IrB [Cmcm] was studied in ML-r²SCAN, where its bulk modulus equals 250 GPa.

Ca3Ge2Po6 [R-3c] was studied in ML-r²SCAN, where its bulk modulus equals 23.4 GPa.